ML-r2SCAN+U predicts that monoclinic Li4Ac2Ti5V5O24 (P2_1/m, no. 11) has a formation energy from the elements of -3.0 eV per atom.